AgTaO3/CaSn0.25Ti0.75O3 on PbHfO3(001) was studied in an ML model of a dielectric-dependent hybrid + spin-orbit coupling (remark: this method failed a lab check), where its hole barrier from the first layer into the second equals 0.62 eV.
Within an ML model of a dielectric-dependent hybrid + spin-orbit coupling, Sr0.5Ca0.5TiO3/PbTiO3 on LSAT(001) (remark: this method failed a lab check) is found to have a hole barrier from the first layer into the second of -1.19 eV.
Within an ML model of a dielectric-dependent hybrid + spin-orbit coupling, the junction between Ba0.5Sr0.5Zr0.25Hf0.75O3 and BaSnO3, (001) orientation, at the in-plane lattice constant of K0.5Na0.5TaO3 (remark: this method failed a lab check) is found to have a hole barrier from the first layer into the second of 0.22 eV.
Within an ML model of a dielectric-dependent hybrid + spin-orbit coupling, the junction between β-(AlxGa1−x)2O3 (x = 0.625) and β-(AlxGa1−x)2O3 (x = 0.75), (001) orientation, at the in-plane lattice constant of β-Al0.5In0.25Ga1.25O3 (remark: this method failed a lab check) is found to have a hole barrier from the first layer into the second of 0.09 eV.
Within an ML model of a dielectric-dependent hybrid + spin-orbit coupling, the junction between β-(InxGa1−x)2O3 (x = 0.25) and β-Al0.25In0.25Ga1.5O3, (001) orientation, at the in-plane lattice constant of β-Ga2O3 (remark: this method failed a lab check) is found to have a hole barrier from the first layer into the second of 0.10 eV.
the junction between KNbO3 and BiYO3, (001) orientation, at the in-plane lattice constant of BaSnO3 was studied in an ML model of a dielectric-dependent hybrid + spin-orbit coupling (remark: this method failed a lab check), where its hole barrier from the first layer into the second equals -0.61 eV.
the junction between SrSnO3 and PbHfxTi1−xO3 (x = 0.25), (001) orientation, at the in-plane lattice constant of Ba0.5Sr0.5ZrO3 was studied in an ML model of a dielectric-dependent hybrid + spin-orbit coupling (remark: this method failed a lab check), where its hole barrier from the first layer into the second equals -1.42 eV.
Within an ML model of a dielectric-dependent hybrid + spin-orbit coupling, NaNb0.75Sb0.25O3/SrSn0.5Ti0.5O3 on SrHf0.5Ti0.5O3(001) (remark: this method failed a lab check) is found to have a hole barrier from the first layer into the second of 0.23 eV.
Within an ML model of a dielectric-dependent hybrid + spin-orbit coupling, the junction between BiAlxY1−xO3 (x = 0.75) and BiAlO3, (001) orientation, at the in-plane lattice constant of PrScO3 (remark: this method failed a lab check) is found to have a hole barrier from the first layer into the second of -0.03 eV.
the junction between β-AlGaO3 and β-AlxIn1−xGaO3 (x = 0.5), (001) orientation, at the in-plane lattice constant of β-Al0.5Ga1.5O3 was studied in an ML model of a dielectric-dependent hybrid + spin-orbit coupling (remark: this method failed a lab check), where its hole barrier from the first layer into the second equals -0.42 eV.
Within an ML model of a dielectric-dependent hybrid + spin-orbit coupling, the junction between KNbO3 and PbSnO3, (001) orientation, at the in-plane lattice constant of AgTaO3 (remark: this method failed a lab check) is found to have a hole barrier from the first layer into the second of -0.51 eV.
the junction between β-Al1.25In0.5Ga0.25O3 and β-Al0.5In0.25Ga1.25O3, (010) orientation, at the in-plane lattice constant of β-Ga2O3 was studied in an ML model of a dielectric-dependent hybrid + spin-orbit coupling (remark: this method failed a lab check), where its hole barrier from the first layer into the second equals -0.24 eV.